Surrogate-model predictions

1. zinc-blende SiGe, F interstitial defect next to a vanadium dopant on a Si site, ordered arrangement of the alloy atoms: surrogate HSE06 (remark: shallow levels aren't counted) trap level E<sub>t</sub> − E<sub>v</sub> (2−/−) 0.95 eV
2. SiC (P63mc), P migration by the interstitial mechanism, 4H, charge +1: estimated HSE06 migration barrier 1.62 eV
3. w-AlN, O<sub>i</sub>-Fe<sub>Al</sub> pair: surrogate HSE06 binding energy E<sub>b</sub> (energy released on pairing) for (Fe<sub>Al</sub>–O<sub>i</sub>)<sup>+</sup> from Fe<sub>Al</sub><sup>0</sup> + O<sub>i</sub><sup>+</sup> 0.51 eV
4. β-Ga<sub>2</sub>O<sub>3</sub>, Y<sub>Ga</sub>-Ta<sub>Ga</sub> pair: ML-estimated HSE06 binding energy E<sub>b</sub> (energy released on pairing) for neutral pair from neutral constituents 0.15 eV